Estimated by a model fitted to DFT

crystal; method; W_sep [J/m^2]
trigonal Ag2F(10-10)/tetragonal CrO2(110); ML-estimated r2SCAN+rVV10; 1.59